Cl1 Cs1 F6 (Pnma, orthorhombic) by ML-r²SCAN shifted to the HSE06 gap with spin–orbit coupling → refractive index at 589 nm 1.73
Al2 Fe2 Li3 O16 V4 (P1, triclinic) by ML-r²SCAN+U shifted to the HSE06 gap → refractive index at 589 nm 2.21
O32 Sn12 Te1 Ti3 (Fmmm, orthorhombic) by ML-r²SCAN shifted to the HSE06 gap → refractive index at 589 nm 2.20
Ba3Te2S (Immm) by ML-r²SCAN+rVV10 shifted to the HSE06 gap → refractive index at 589 nm 2.44
Bi1 O5 Ti2 (Pbam, orthorhombic) by ML-r²SCAN+U shifted to the HSE06 gap → refractive index at 589 nm 2.25
ordered Cs1.5Na1.5DyAs2O8 (P21/c, monoclinic) by ML-r²SCAN shifted to the HSE06 gap → refractive index at 589 nm 1.71
Br1 S1 Sc1 (R3m, rhombohedral) by ML-r²SCAN shifted to the HSE06 gap with spin–orbit coupling → refractive index at 589 nm 2.39
Ba1 In3 O8 Zn2 (P1, triclinic) by ML-r²SCAN shifted to the HSE06 gap → refractive index at 589 nm 2.28